Within ML-r2SCAN+rVV10, monoclinic K2SmSe2S7 [C2] (absolute temperature 300 K) is found to have a v_median of heat-carrying phonons of 1.70 km s⁻¹.

monoclinic LiCa2Co3F15 [P21] (absolute temperature 300 K) was studied in ML-r2SCAN+U, where its v_median of heat-carrying phonons equals 2.26 km s⁻¹.

Within ML-r²SCAN, HfFeIrAl [F-43m] (at 300 K) is found to have a v_median of heat-carrying phonons of 2.69 km s⁻¹.

Within ML-r2SCAN+U, monoclinic Mn3SiS2F6 [C2] (absolute temperature 300 K) is found to have a v_median of heat-carrying phonons of 2.33 km s⁻¹.

Within ML-r2SCAN+rVV10, rhombohedral Ca6P3N [R-3] (absolute temperature 300 K) is found to have a v_median of heat-carrying phonons of 2.95 km s⁻¹.

Within ML-r²SCAN, orthorhombic Cu2ZnGeSe2S2 [Fmm2] (absolute temperature 300 K) is found to have a v_median of heat-carrying phonons of 2.49 km s⁻¹.

tetragonal CaCrCu4GeO8 [I41/a] (absolute temperature 300 K) was studied in ML-r²SCAN, where its v_median of heat-carrying phonons equals 2.70 km s⁻¹.

rhombohedral Sr4Zr3Sc8TiO24 [R3] (absolute temperature 300 K) was studied in ML-r²SCAN, where its v_median of heat-carrying phonons equals 3.70 km s⁻¹.